Compound & Space group & Case & Theory & Remark & Transition level above valence band (+1/0) [eV] \\
\hline
Al$_{5}$P$_{3}$Se$_{3}$ & Pmm2 & selenium-on-phosphorus antisite & ML-HSE06 & further charges may be stable & 2.00 \\
SrS$_{2}$O$_{6}$ & R3 & oxygen vacancy defect & ML-r2SCAN with HSE06 band edges & further charges may be stable & 1.39 \\
Th2Si3O10 & Pna21 & interstitial O & ML-r2SCAN with HSE06 band edges & further charges may be stable & 1.20 \\
Rb$_{2}$K$_{4}$CdP$_{2}$Te & P4/mmm & promethium atom occupying a rubidium lattice site & ML-r2SCAN+rVV10 with HSE06 band edges & further charges may be stable; 4f levels left out & 1.32 \\
Y3Ga5O12 & Ia-3d & O vacancy & ML-r2SCAN with HSE06 band edges & further charges may be stable & 3.00 \\
Ba$_{5}$Pt$_{2}$O$_{9}$ & P321 & lanthanum atom occupying a barium lattice site & ML-r2SCAN with HSE06 band edges & further charges may be stable & 2.37 \\
NaLuMo2O8 & I-4 & Zr on Lu's site & ML-HSE06 & further charges may be stable & 3.79 \\
TlTaS3 & Pnma & Pb on Tl's site & ML-r2SCAN with HSE06 band edges & further charges may be stable & 1.07 \\
CeAg2S3 & Cmmm & Ag on Ce's site & ML-HSE06 & further charges may be stable & 0.14 \\
Mg$_{2}$ZnSeS$_{2}$ & Cmc2$_{1}$ & aluminum atom occupying a zinc lattice site & ML-r2SCAN with HSE06 band edges & further charges may be stable & 3.72 \\
double perovskite La$_{2}$MgSnO$_{6}$ & - & oxygen vacancy defect & ML-DD-RSH-CAM & further charges may be stable & 3.83 \\
Na2LiUSe4 & Fmmm & Cl on Se's site & ML-HSE06 & further charges may be stable & 1.16 \\